Machine-learning estimates, not calculations

{"formula": "F-43m CdS(110) on Fd-3m ZnRh2O4(110)", "xc": "ML-r2SCAN+rVV10", "work of separation [J/m²]": 1.92}
{"formula": "P21212 Pd7Se4(110) on Pnnm RuAs2(001)", "xc": "ML-r2SCAN+rVV10", "remark": "this method failed a lab check: work of separation", "work of separation [J/m²]": 2.42}
{"formula": "P4/mmm TiAl(110) on P6/mmm YCo5(11-21)", "xc": "ML-r2SCAN+rVV10", "work of separation [J/m²]": 4.03}
{"formula": "Bi(0001) on Mo-ended Mo3Si(001) (A15 structure)", "xc": "ML-r2SCAN+rVV10", "remark": "this method has passed no lab check, and failed one on pairs that react", "work of separation [J/m²]": 2.03}
{"formula": "Ta2C(01-11) (P-3m1)/LaFeO3(100) (Pnma) junction", "xc": "ML-r2SCAN+rVV10", "remark": "this method failed a lab check: work of separation", "work of separation [J/m²]": 2.64}
{"formula": "TlBiS2(10-14) (R-3m)/LaYO3(100) (Pnma) junction", "xc": "ML-r2SCAN+rVV10", "work of separation [J/m²]": 0.96}
{"formula": "P63/mmc Hf2S(0001) on R-3m Bi2GeTe4(0001)", "xc": "ML-r2SCAN+rVV10", "remark": "this method failed a lab check: work of separation", "work of separation [J/m²]": 2.13}
{"formula": "I4/mmm WSi2(001) on Pnma Co2Si(001)", "xc": "ML-r2SCAN+rVV10", "work of separation [J/m²]": 4.13}
{"formula": "TmAu(110) (Pm-3m)/V3B2(110) (P4/mbm) junction", "xc": "ML-r2SCAN+rVV10", "work of separation [J/m²]": 3.3}
{"formula": "Tl(0001) on NbC(110) (rock salt structure)", "xc": "ML-r2SCAN+rVV10", "remark": "this method has passed no lab check, and failed one on pairs that react", "work of separation [J/m²]": 1.81}
{"formula": "Fm-3m MgS(100) on Pna21 ZnSiN2(010)", "xc": "ML-r2SCAN+rVV10", "work of separation [J/m²]": 2.09}
{"formula": "P63/mcm Hf5Si3(0001) on I4/mcm W2B(001)", "xc": "ML-r2SCAN+rVV10", "work of separation [J/m²]": 4.69}
{"formula": "ScRh3(111) (Pm-3m)/Ta(111) (Im-3m) junction", "xc": "ML-r2SCAN+rVV10", "work of separation [J/m²]": 4.93}
{"formula": "LaBi(100) (Fm-3m)/SnO2(110) (P42/mnm) junction", "xc": "ML-r2SCAN+rVV10", "remark": "this method failed a lab check: work of separation", "work of separation [J/m²]": 1.46}
{"formula": "Al(001) on top of V-terminated V2AlC(0001)", "xc": "ML-r2SCAN+rVV10", "remark": "this method has passed no lab check, and failed one on pairs that react", "work of separation [J/m²]": 4.26}
{"formula": "Nb3Pt(100) (Pm-3n)/Mo(100) (Im-3m) junction", "xc": "ML-r2SCAN+rVV10", "work of separation [J/m²]": 4.95}
{"formula": "I4/mcm Ir3Si(001) on F-43m ZnTe(110)", "xc": "ML-r2SCAN+rVV10", "remark": "this method failed a lab check: work of separation", "work of separation [J/m²]": 1.92}
{"formula": "Ta2AlC(0001) (P63/mmc)/Ru4Si3(001) (Pnma) junction", "xc": "ML-r2SCAN+rVV10", "work of separation [J/m²]": 5.28}
{"formula": "Cmcm Pd3S(001) on Pm-3m AuZn(111)", "xc": "ML-r2SCAN+rVV10", "work of separation [J/m²]": 2.74}
{"formula": "LiRhO2(10-14) (R-3m)/Te(10-10) (P3121) junction", "xc": "ML-r2SCAN+rVV10", "work of separation [J/m²]": 0.99}
{"formula": "SrPd5(10-10) (P6/mmm)/Ti3O(0001) (P-31c) junction", "xc": "ML-r2SCAN+rVV10", "work of separation [J/m²]": 5.12}
{"formula": "Mo3Ge(100) (Pm-3n)/Co2FeAl(111) (Fm-3m) junction", "xc": "ML-r2SCAN+rVV10", "work of separation [J/m²]": 4.69}
{"formula": "PtSe2(0001) (P-3m1)/Hf5Si3(10-10) (P63/mcm) junction", "xc": "ML-r2SCAN+rVV10", "work of separation [J/m²]": 2.32}
{"formula": "Fm-3m ScSb(100) on Pbam PbZrO3(001)", "xc": "ML-r2SCAN+rVV10", "remark": "this method failed a lab check: work of separation", "work of separation [J/m²]": 1.28}